tetragonal BaPd2Se3 [P41212] | ML-r2SCAN+rVV10 | shear modulus: 12.8 GPa
Cu2SrSnSe3S [Cm] | ML-r²SCAN | shear modulus: 20.2 GPa
monoclinic Li2CdSiTeSe3 [Cm] | ML-r²SCAN | shear modulus: 15.0 GPa
rhombohedral Na2Ga2TiSiO8 [R3] | ML-r²SCAN | shear modulus: 28.4 GPa
rhombohedral Hf3Al4C6 [R-3m] | ML-r²SCAN | shear modulus: 152 GPa
orthorhombic La4Pa3Au4 [Amm2] | ML-r²SCAN | shear modulus: 20.0 GPa
MgTiRhIr [Fmmm] | ML-r²SCAN | shear modulus: 98 GPa
tetragonal PN [I4/mmm] | ML-r²SCAN | shear modulus: 47.9 GPa